Crystal, Theory, Electron barrier height [eV]
lead(111) on bismuth oxychloride (001), ML-r2SCAN+rVV10 with HSE06 band edges, -0.15
Sn(100) on GeO2(0001) (quartz structure), ML-r2SCAN+rVV10 with HSE06 band edges, 0.28
Cu(111) on Na2O(111) (antifluorite structure), ML-r2SCAN+rVV10 with HSE06 band edges, 2.56
hafnium(0001) on lead fluoride (110), ML-r2SCAN+rVV10 with HSE06 band edges, 2.06
Cu3Au(111) on barium oxide (110), ML-r2SCAN+rVV10 with HSE06 band edges, 1.08
platinum(111) on Li-ended lithium aluminate (101), ML-r2SCAN+rVV10 with HSE06 band edges, 3.63
rhodium(111) on tantalum pentoxide (111), ML-r2SCAN+rVV10 with HSE06 band edges, 1.47
lead(001) on strontium hafnate (001), ML-r2SCAN+rVV10 with HSE06 band edges, 2.09